Provenance: each value below was estimated by a machine-learned model emulating the named method, and none was calculated or measured. Some random noise has been added.

The ML-hybrid DFT (HSE06) result for the binding energy (positive if they attract) (between neutral defects) of Na on Ge's site next to interstitial Na in zinc-blende SiGe (F-43m, an ordered alloy) is 2.3 eV.
ML-DFT (r2SCAN) | the Ga (010)-on-WSi2 (101) interface carrying an amount of S equivalent to 0.38 ML (remark: not checked against measurements) | work of separation | 1.14 J m-2
The ML-hybrid DFT (HSE06) prediction for the binding energy (separated minus paired, all defects neutral) of a defect pair in monolayer WS2 with a single F atom replacing S next to C substituting for S is 1.5 eV.
What does ML-r²SCAN+rVV10 give for the work of adhesion (energy per area to part the interface into relaxed surfaces, leaving the impurity where the energy is lower) of RuAl (110) bonded to B-ended ZrB2 (0001) with F at 8.4 atoms per nm² in between (remark: this method has passed no lab check, and failed one on pairs that react)? 0.96 J m-2.
For a system consisting of the TiAl (101)/Hf-ended SrHfO3 (101) boundary decorated with 12.8 atoms of H per square nanometre (remark: this method failed a lab check: a work of adhesion's change between two substrates), the ML-r²SCAN+rVV10 relaxed film-substrate work of separation is about 0.8 J m-2.
For reference, the ML-hybrid DFT (HSE06) pairwise binding energy for the Pd adatom as a nearest neighbour of a single P atom replacing Se in monolayer WSe2 (remark: all defects neutral) is about 2.2 eV.
